These calculated values have been blurred a little, so none is exact

## monoclinic HfO2 [P21/c], Nb on Hf's site
approximate HSE06 hybrid DFT results
E(0/−1) - E_VBM: 4.33 eV

## AlAs [F-43m], K migration by the interstitial mechanism, zinc-blende, charge +1
approximate HSE06 hybrid DFT results
three-dimensional migration energy: 1.17 eV

## monoclinic zirconium dioxide [P2₁/c], Ge(Zr)–Hf(Zr) pair
approximate HSE06 hybrid DFT results
E(+1/0) - E_VBM: 0.6 eV

## 3C-silicon carbide [F-43m], Mnᵢ diffusion, q=+2, unpaired electrons: 5
approximate HSE06 hybrid DFT results
three-dimensional migration energy: 2.46 eV

## cubic diamond (carbon), B(C)–Cᵢ pair
approximate HSE06 hybrid DFT results
binding energy of the complex for (B(C)-Cᵢ)⁻¹ formed from B(C)⁻¹ + Cᵢ⁰ (isolated defects minus complex): -0.08 eV

## cuprite copper(I) oxide [Pn-3m], Hᵢ diffusion, q=+1
approximate r2SCAN meta-GGA results
three-dimensional migration energy: 0.07 eV

## zircon-type hafnium orthosilicate [I4₁/amd], Nᵢ diffusion, q=-3
approximate r2SCAN meta-GGA results
[0 1 0] migration barrier: 1.87 eV

## wurtzite beryllia [P6₃mc], Geᵢ diffusion, q=0
approximate HSE06 hybrid DFT results
migration energy in the (0 0 1) plane: 0.81 eV